At the ML-r2SCAN+U+rVV10 level, WCs2Br4Cl2 (C2/m) shows an effective hole mass of 4.9 m_0.
According to ML-r²SCAN, strontium molybdenum oxide (Sr3MoO6) (C2/m) has an effective hole mass of 3.2 m_0.
According to ML-r²SCAN, CsHoSe2O8 (P-3) has an effective hole mass of 8.9 m_0.
At the ML-r²SCAN level, ordered SiSe1.5S0.5 (C2) shows an effective hole mass of 1.22 m_0.
At the ML-r2SCAN+rVV10 level, BaGeTe2 (C2/c) shows an effective hole mass of 1.44 m_0.
At the ML-r2SCAN+rVV10 level, rubidium sodium hafnium chloride (Rb2NaHfCl6) (Fm-3m) shows an effective hole mass of 4.9 m_0.
At the ML-r2SCAN+rVV10 level, H5Se16OF15 (P-1) shows an effective hole mass of 5.3 m_0.
According to ML-r2SCAN+rVV10, ScKGeSe3 (P21/m) has an effective hole mass of 0.90 m_0.
At the ML-r²SCAN level, lithium calcium magnesium phosphide (LiCa2Mg2P3) (Cm) shows an effective hole mass of 0.65 m_0.
According to ML-HSE06 with spin-orbit coupling where it matters, averaged at 300 K, over all directions, HgLiNaGeS4 (I-4) has a HSE06 mean hole effective mass m_h* of 1.27 m_0.
At the ML-r²SCAN level, SiF4 (C2/c) shows an effective hole mass of 13.5 m_0.
At the ML-r²SCAN level, calcium scandium indium oxide (CaScInO4) (Pmm2) shows an effective hole mass of 2.30 m_0.
At the ML-r²SCAN level, AgSn2BO3F2 (R32) shows an effective hole mass of 2.53 m_0.
At the ML-r2SCAN+U level, FeO4N (Pna21) shows an effective hole mass of 11.9 m_0.
According to ML-r2SCAN+rVV10, PtMn2Se3O9 (P-1) has an effective hole mass of 5.8 m_0.
At the ML-r²SCAN level, sodium zirconium arsenide (Na8ZrAs4) (Fd-3m) shows an effective hole mass of 2.58 m_0.